formula  space group  system  functional  remark  result
C7H14Ag2N4S2  P-1  -  ML-r²SCAN+rVV10  -  volume 10.3 Å³ per atom
CaMnGe  P-62m  -  ML-r2SCAN meta-GGA  -  states at Fermi level 0.091 per eV per atom
Pa<sub>2</sub>InAlC  Amm2, No. 38  -  ML-r2SCAN meta-GGA  -  cohesive energy 5.71 eV/atom
Hf<sub>5</sub>GaSb<sub>3</sub>  P6<sub>3</sub>/mcm, No. 193  -  ML-r2SCAN meta-GGA  -  elastic constant (C11) 234 GPa
TiCu<sub>8</sub>SO<sub>13</sub>  P-1, No. 2  -  ML-r²SCAN+U  -  lead of parallel spins over the best other order -29 meV per magnetic atom
K<sub>3</sub>InBiCl<sub>7</sub>  Pna2<sub>1</sub>, No. 33  -  ML-r²SCAN+rVV10  -  distance to the next valence band 0.093 eV
amorphous (Al<sub>2</sub>O<sub>3</sub>)<sub>0.416</sub>(HfO<sub>2</sub>)<sub>0.4</sub>(Lu<sub>2</sub>O<sub>3</sub>)<sub>0.184</sub>  -  -  ML-r²SCAN with HSE06's shift  a learned potential made the glass; this method failed a lab check  refractive index at 633 nm 1.861
Pd<sub>9</sub>Si<sub>2</sub>S  P4/mmm, No. 123  -  ML-r2SCAN meta-GGA  -  cohesive energy with spin-orbit coupling 4.47 eV/atom
Na(110) on Si-ended W5Si3(110) (W5Si3 structure)  -  -  ML-r²SCAN+rVV10  this method failed a lab check  contact angle 1 degrees
Y<sub>4</sub>GaCSb  Cmcm, No. 63  -  ML-r2SCAN meta-GGA  -  mean sound speed 3.30 km/s
LuRuGa  I4mm, No. 107  -  ML-r2SCAN meta-GGA  -  elastic constant (C13) 87 GPa
Sr<sub>2</sub>LaSbTeS  P4/mmm, No. 123  -  ML-r²SCAN+rVV10  -  hydrostatic bulk modulus 46 GPa
Ba<sub>2</sub>Pt<sub>7</sub>Sn  P-4m2, No. 115  -  ML-r2SCAN meta-GGA  -  cohesive energy 5.33 eV/atom
LaPOS2  Pnma  at 300 K  ML-r2SCAN meta-GGA  -  isochoric heat capacity 1.71 MJ/(m³ K)
IrGa<sub>5</sub>Fe<sub>6</sub>  Cmmm, No. 65  -  ML-r2SCAN meta-GGA  -  lowest plasmon 17.9 eV
Bi<sub>11</sub>As<sub>9</sub>I<sub>2</sub>O<sub>44</sub>  C2, No. 5  -  ML-r2SCAN meta-GGA  -  formation energy with spin-orbit coupling -1.19 eV/atom